Source of all values: a machine-learned model estimating the named method's output, not calculations or measurements. Some random noise has been added.

ML-predicted HSE06 puts the neutral-state binding energy for the Ta_i defect next to a single Te atom replacing O in InGaZnO4 at -0.4 eV.
In this work, the relaxed work of separation (impurity left on the energetically preferred surface) for an overlayer of Ga(010) on corundum-type Al2O3(01-12) with 1.14 ML of B at the buried interface (remark: not checked against measurements) at the ML-predicted r2SCAN level is 0.4 J/m2.
According to ML-predicted HSE06, the association energy (energy released on pairing, with all species neutral) for the first-neighbour pair formed by Cd on the Zr sublattice and Cl occupying one O site in monoclinic ZrO2 equals 4.8 eV.
For the nearest-neighbour configuration of one Au atom in place of a host Si atom and Li substituting for Si in SiGe (F-43m), ML-predicted HSE06 gives the pairing energy (isolated neutral defects minus neutral pair, positive if bound) as 0.28 eV.
Going by ML-predicted r2SCAN, the dopant segregation energy (positive if the dopant prefers the semiconductor interior to every interface site) for one O atom in an interstitial position at an interface site in the Cr/Ge(001) stack (remark: an idealized interface) should be about -1.46 eV.
As for N at a site normally held by Ge next to interstitial H in germanium, the neutral complex binding energy with ML-predicted HSE06 comes out at 2.6 eV.
The table lists the ML-predicted r2SCAN solute segregation energy (energy with the dopant at its preferred interface site less that with it in the semiconductor) for an interface between MoSi2 and Ge(110) containing one Li atom in an interstitial position (remark: an idealized interface) as -0.78 eV.
If you need the interfacial segregation energy (energy at the preferred interface site, taking the semiconductor interior as zero) for a single B interstitial placed at the Ta3Sn (relaxed from COD 4123983)-on-Si(110) interface (remark: an idealized interface), ML-predicted r2SCAN gives -3.79 eV.
ML-predicted HSE06 attachment energy (one extra neutral interstitial joining a neutral cluster, positive if bound) for an interstitial B atom trapped by the Bi2V cluster in silicon: about 5.28 eV.
